{"compound": "glassy 53.3La₂O₃–26.2Ta₂O₅–7.5P₂O₅–13.1TeO₂ (mol%)", "method": "ML-r2SCAN+rVV10", "remark": "a learned potential made the glass", "Young's modulus E [GPa]": 75}
{"compound": "glassy 44.7Al₂O₃–36.4SiO₂–6.8Bi₂O₃–12.1HfO₂ (mol%)", "method": "ML-r2SCAN+rVV10", "remark": "a learned potential made the glass", "ΔE_f [eV/atom]": -3.04}